Estimates for ideal, clean interfaces

{"formula": "Sr (10-11) covered by RuAl (110)", "xc": "ML-predicted r²SCAN+rVV10", "work of separation [J/m²]": 2.21}
{"formula": "TaN (11-20) (P-6m2) covered by NbP (101)", "xc": "ML-predicted r²SCAN+rVV10", "work of separation [J/m²]": 3.16}
{"formula": "MgSiAs2 (101) covered by Ag2F (01-11)", "xc": "ML-predicted r²SCAN+rVV10", "remark": "this method failed a lab check: work of separation", "work of separation [J/m²]": 1.59}
{"formula": "Y2BiO2 (101) covered by Pt2Si3 (0001)", "xc": "ML-predicted r²SCAN+rVV10", "work of separation [J/m²]": 1.8}
{"formula": "MgBr2 (0001) covered by Ca3SiO (110)", "xc": "ML-predicted r²SCAN+rVV10", "work of separation [J/m²]": 0.28}
{"formula": "SnO2 (110) covered by MgAl2Se4 (0001)", "xc": "ML-predicted r²SCAN+rVV10", "work of separation [J/m²]": 0.32}
{"formula": "YSi (001) covered by NbSe2 (0001)", "xc": "ML-predicted r²SCAN+rVV10", "work of separation [J/m²]": 1.36}
{"formula": "PdCu3 (110) covered by Ti9Se2 (010)", "xc": "ML-predicted r²SCAN+rVV10", "work of separation [J/m²]": 2.72}
{"formula": "Ga4GeO8 (20-1) covered by CaSnF6 (11-20)", "xc": "ML-predicted r²SCAN+rVV10", "work of separation [J/m²]": 1.29}
{"formula": "MoP2 (010) covered by NbSi2 (0001)", "xc": "ML-predicted r²SCAN+rVV10", "work of separation [J/m²]": 2.05}
{"formula": "Ca4P2O (110) covered by Yb (111)", "xc": "ML-predicted r²SCAN+rVV10", "remark": "this method failed a lab check: work of separation", "work of separation [J/m²]": 0.92}
{"formula": "Ce (111)/Mo2N (001)", "xc": "ML-predicted r²SCAN+rVV10", "remark": "this method has passed no lab check, and failed one on pairs that react", "work of separation [J/m²]": 3.22}
{"formula": "Nb5Te4 (110) covered by Au (110)", "xc": "ML-predicted r²SCAN+rVV10", "work of separation [J/m²]": 1.33}
{"formula": "Pd (100) covered by Zr3O (10-11)", "xc": "ML-predicted r²SCAN+rVV10", "work of separation [J/m²]": 4.75}
{"formula": "K2Pt (111) covered by NbIr3 (111)", "xc": "ML-predicted r²SCAN+rVV10", "remark": "this method failed a lab check: work of separation", "work of separation [J/m²]": 1.8}
{"formula": "Ga2Se3 (010) covered by AlInP2 (112) [zincblende (110)]", "xc": "ML-predicted r²SCAN+rVV10", "work of separation [J/m²]": 1.42}